# A fitted model's guesses (not first-principles results)

ML-r²SCAN+rVV10 run on triclinic Ti₅H₆ClNO₅ (P1̄, no. 2) finished: predicted smallest direct gap = 1.08 eV
ML-r²SCAN+U run on monoclinic NiRhF₅ (C2/c, no. 15) finished: predicted smallest direct gap = 1.68 eV